Machine-learning estimates, not calculations

estimated r2SCAN+rVV10 predicts that Co₂AlSi₂ (112̄0) [P3̄m1] on a Co₂Si (101) [Pnma] substrate has a work of separation W_sep of 4.71 J m-2.

estimated r2SCAN+rVV10 gives TiC (100) [Fm3̄m] on a Cu₂CdSnS₄ (001) [I4̄2m] substrate (remark: this method failed a lab check: work of separation) a work of separation W_sep of 0.85 J m-2.

estimated r2SCAN+rVV10 gives Tc (0001) [P6₃/mmc] on an Ag₂SiO₃ (001) [P2₁2₁2₁] substrate (remark: this method failed a lab check: work of separation) a work of separation W_sep of 2.55 J m-2.

estimated r2SCAN+rVV10 gives Fm-3m Au(100) on Fm-3m LaSe(100) a work of separation W_sep of 1.98 J m-2.

estimated r2SCAN+rVV10 gives Fm-3m HgF2(111) on C2/c BiO2(111) a work of separation W_sep of 1.26 J m-2.

estimated r2SCAN+rVV10 gives Fd-3m PrPt2(111) on I4/mcm CuAl2(110) a work of separation W_sep of 3.15 J m-2.

estimated r2SCAN+rVV10 gives Fe₃Al (100) [Fm3̄m] on a NbIr₃ (110) [Pm3̄m] substrate a work of separation W_sep of 5.67 J m-2.

estimated r2SCAN+rVV10 gives ScAlCO (011̄2) [R3̄m] on a FeF₂ (001) [P4₂/mnm] substrate a work of separation W_sep of 1.8 J m-2.

estimated r2SCAN+rVV10 gives TmIn₃ (111) [Pm3̄m] on a CaF₂ (111) [Fm3̄m] substrate (remark: this method failed a lab check: work of separation) a work of separation W_sep of 0.61 J m-2.

estimated r2SCAN+rVV10 predicts that IrO₂ (100) [P4₂/mnm] on a Pd₄Se (110) [P4̄2₁c] substrate has a work of separation W_sep of 2.57 J m-2.

estimated r2SCAN+rVV10 predicts that Gd₂BiO₂ (101) [I4/mmm] on an Ag (100) [Fm3̄m] substrate has a work of separation W_sep of 1.12 J m-2.

estimated r2SCAN+rVV10 gives Sr (111) in contact with Ta₃N₅ (011) (remark: this method failed its lab check) a work of separation W_sep of 2.11 J m-2.